All values below are estimates from a machine-learned model of what the named method would give, not calculations or measurements. Some random noise has been added.

The estimated HSE06 pairwise binding energy for F at a site normally held by O and Se substituting for O on neighbouring sites in SiO2 (P3221) (remark: all defects neutral) is -0.2 eV.
We report the estimated HSE06 defect-pair binding energy for a defect pair in orthorhombic Si2N2O with H on the O sublattice next to the V_N defect (remark: all defects neutral) as 0.84 eV.
System: a pair of adjacent defects in GaP comprising interstitial Ta and the Li interstitial; functional: estimated HSE06; binding energy (energy released when two neutral defects form a neutral pair): 0.60 eV.
Entry for the Te-on-O substitution in the first coordination shell of an extra Al atom between lattice sites in GeO2 (P3121): estimated HSE06 neutral complex binding energy = about -1.0 eV.
With exchange and correlation described by estimated HSE06, the binding energy (neutral pair relative to its separate neutral parts, positive if bound) for interstitial Ru paired with substitutional La on the Zr site at nearest-neighbour distance in zircon, ZrSiO4 is 5.5 eV.
The estimated HSE06 data give the pairwise binding energy for the nearest-neighbour configuration of an empty O lattice site and Ba occupying one Al site in Al2O3 (C2/m) (remark: all defects neutral) as 7.1 eV.
The pairing energy (isolated neutral defects minus neutral pair, positive if bound) for one vanadium atom in an interstitial position directly beside one Mn atom in an interstitial position in In0.5Ga0.5As, with In and Ga in alternate (001) planes (the real alloy is mostly random), according to estimated HSE06, is about 2.84 eV.
